ML estimates for materials that may not exist (not simulated directly).

Ta₁₂In₃CoPdPb (P1) by ML-r²SCAN => shear modulus 56 GPa
Li₇N₂Cl (R-3m) by ML-r²SCAN => shear modulus 33.3 GPa